These notes report only estimates from a machine-learned model of what the named methods would give, not calculations or measurements. Some random noise has been added.

For the pair stabilization energy (energy saved by combining two neutral defects into a neutral complex) for the Ag-on-Si substitution with one Br atom in place of a host Si atom as its nearest neighbour in SiGe, the estimated HSE06 value is 1.97 eV.
Entry for the interface between Sr(001) and rock salt-type ZrN(110) containing N at an areal density of 12.8 nm^-2 (remark: not checked against measurements): estimated r2SCAN separation energy per unit area (after relaxation, impurity kept on the side that minimizes the energy) = 2.80 J/m2.
What does estimated r2SCAN+rVV10 give for the work of separation of the Al(111)/rhombohedral trifluoride-type AlF3(01-12) stack with H impurities at 1.1e15 cm⁻² between the layers (remark: this method failed a lab check: a work of adhesion's change between two substrates)? 0.81 J/m².
Density functional theory with estimated HSE06 puts the neutral-pair binding energy for germanium containing the W_Ge substitutional defect and La on the Ge sublattice as nearest neighbours at 2.0 eV.
The estimated HSE06 defect-pair binding energy (all species neutral, positive for attraction) for the nearest-neighbour pair of P at a site normally held by C and substitutional Na on the Si site in 4H-SiC is 2.8 eV.
The estimated HSE06 pair dissociation energy (energy needed to split the neutral pair into isolated neutral defects) for the Pt-on-Ge substitution as a nearest neighbour of Li at a site normally held by Ge in SiGe, ordered as zinc blende (the real alloy is random) is 0.5 eV.
This section concerns the vacancy-centred P3MgV cluster in silicon, whose total association energy (energy released when the vacancy and all dopants come together, all species neutral) in estimated HSE06 is 7.9 eV.
Result for an interstitial Zn atom sitting between the YIn3 (relaxed from COD 1539399) film and the Si(110) surface (remark: an idealized interface), estimated r2SCAN level, dopant segregation energy: -2.9 eV.
What does estimated HSE06 give for the complex binding energy (sum of the two neutral formation energies minus that of the neutral pair) of the Pd_i defect directly beside a single Mn atom replacing Si in zircon, ZrSiO4? 5.0 eV.
Our estimated r2SCAN estimate of the dopant segregation energy (best interface site relative to the semiconductor interior, negative if the interface is preferred) for HfB2 on Si(001) with the Na interstitial at the interface (remark: an idealized interface) is about -1.55 eV.
Within estimated r2SCAN+rVV10, the impurity-modified work of separation for the Au(001)/rock salt-type TiN(001) stack with Cr at a coverage of 0.60 ML between the layers (remark: this method has passed no lab check, and failed one on pairs that react) comes to about 2.7 J/m2.
Evaluating the neutral-interstitial binding energy for the complex formed when a single S interstitial joins the dopant-decorated vacancy In4V in Si (Fd-3m) with estimated HSE06 gives about 4.3 eV.
Estimated r2SCAN+rVV10 | the Ru(0001)/delafossite-type PdCoO2(01-12) interface after the addition of 1/4 ML of B (remark: this method has passed no lab check, and failed one on pairs that react) | interfacial work of separation | 2.7 J/m²
Evaluating the separation energy per unit area (after relaxation, impurity kept on the side that minimizes the energy) for MnP-type PtSi(111) coated with Sn(100), with a sheet density of 9.8e14 O atoms per cm² at the boundary (remark: this method has passed no lab check, and failed one on pairs that react) with estimated r2SCAN+rVV10 gives 0.8 J/m².
Turning to the Ru_i defect at the interface of Ti5Si3 (Mn5Si3 type) on SiGe(001) (remark: an idealized interface), the estimated r2SCAN segregation energy (dopant energy at the best interface site minus that inside the semiconductor) amounts to -3.8 eV.
